Within ML-HSE06, PdC23O48 (C2) is found to have a predicted bandgap energy of 2.3 eV.
Within ML-HSE06+D3, rhombohedral AsF3 (R-3) is found to have a predicted bandgap energy of 6.8 eV.